Estimated by a model fitted to DFT

Within surrogate r2SCAN+rVV10, orthorhombic PtGe2 (110)/tetragonal CaHCl (001) (remark: this method failed a lab check: work of separation) is found to have a work of separation per unit area of 0.24 J m-2.
cubic MgAl2O4 (100)/orthorhombic PdSe2 (001) was studied in surrogate r2SCAN+rVV10, where its work of separation per unit area equals 0.56 J m-2.